However they are worded, all statements below give machine-learned estimates of the named method's results, not calculations or measurements. Some random noise has been added.

Based on ML-r2SCAN, the interface segregation energy (lowest-energy interface site minus semiconductor bulk site) for the Zn_Si substitutional defect located at the Si(111)/Zr5Ge3 (Mn5Si3 type) boundary (remark: an idealized interface) is estimated at about -1.4 eV.
In this work, the bulk-to-interface segregation energy for an interstitial C atom sitting between the Gd3Si5 film and the SiGe(110) surface (remark: an idealized interface) at the ML-r2SCAN level is -3.28 eV.
Evaluating the interfacial dopant segregation energy for a substitutional In atom located at the SiGe(001)/amorphous SrO boundary (remark: an idealized interface; a learned potential made the glass) with ML-r2SCAN gives -0.3 eV.
System: the Fe interstitial at the interface of Sb on Ge(001) (remark: an idealized interface); functional: ML-r2SCAN; segregation energy (best interface site versus semiconductor bulk, negative values favour pile-up): -1.7 eV.
For the Pd-on-Si substitution adjacent to the Cl_i defect in silicon (remark: all defects neutral), the pairwise binding energy expected from ML-HSE06 is 1.74 eV.
For the product of an extra Hf atom between lattice sites falling into the Ga vacancy in GaP, ML-HSE06 gives the pair binding energy (neutral charge states, negative if unbound) as about 5.5 eV.
At the ML-r2SCAN level, the relaxed work of adhesion for a film of Ag(111) on rock salt-type SrO(001) with 8.3e14 atoms/cm² of Cl at the interface (remark: not checked against measurements) is 0.8 J/m².
Method: ML-HSE06; property: pairwise binding energy; structure: germanium with one Cr atom in an interstitial position sitting right next to P occupying one Ge site (remark: all defects neutral); value: 0.8 eV.
